Estimates, from a fitted model

# ML-estimated band gap [electronvolts]; ML-estimated formation enthalpy [eV/atom]; ML-estimated θ_D [K]
AgEuP$_2$Zn: 0.9 -0.74 275
Co$_{2.74}$Ni$_{0.26}$O$_4$: 1.4 -1.33 512
KTiAs$_{0.94}$P$_{0.06}$O$_5$: 3.2 -2.40 454
YKCs$_2$Cl$_6$: 6.8 -2.51 179
Tl$_2$SnAs$_2$Se$_{1.5}$S$_{4.5}$: 1.5 -0.34 170
NaIn(BrO3)4: 4.8 -0.40 238
GaAuBr$_4$: 3.2 -0.73 114
Ca0.61Cd0.39O: 3.8 -2.52 475
ZnC0.95S0.05N2: 4.1 -0.16 360
NiSb$_6$Os: 0.26 -0.18 242
Ca$_2$Lu$_{0.3}$Sc$_{0.7}$NbO$_6$: 4.0 -3.44 546
Ba$_{2.95}$Zn$_{0.05}$N$_{0.92}$O$_{0.06}$Sb: 1.0 -1.05 162
CsTbSiS$_{3.88}$O$_{0.12}$: 3.6 -1.73 207
CsCr5Te8 (C2/m): 0.28 -0.49 190
KSrP$_2$: 1.4 -0.84 275
Hf0.98Co0.02Se2: 1.2 -1.45 191
AgTaK$_2$Te$_4$: 1.5 -0.66 114
Nb$_2$Mg$_{0.15}$Cu$_{2.85}$O$_8$: 2.5 -1.96 389
FeSe0.4S0.6: 0.8 -0.47 244
IrMgGd$_2$O$_6$: 1.0 -2.80 404
SmVS$_{0.8}$O$_{3.2}$ (I4$_1$/a, No. 88): 2.2 -2.86 389
CeNaSe$_3$: 1.6 -1.55 193
Pt$_3$Pd$_3$InCsS$_8$: 1.2 -0.59 184
Gd2.34La0.66CsWO9: 3.8 -3.14 334
Cs0.4Rb0.6AuI3: 1.1 -0.73 98.9
P$_{1.9}$V$_{0.1}$O$_5$: 3.5 -2.28 461
HfGeS$_4$: 2.3 -1.09 260
Tb$_{0.74}$VYb$_{0.26}$O$_4$ (I4$_1$/amd, No. 141): 3.4 -3.17 416
Al$_2$S$_{0.2}$Se$_{2.8}$: 3.2 -1.17 262
BiCuOS$_{0.14}$Se$_{0.86}$: 0.8 -0.73 248
BiCr$_2$KO$_5$: 1.7 -1.99 419
Er(InO2)3: 3.3 -2.44 409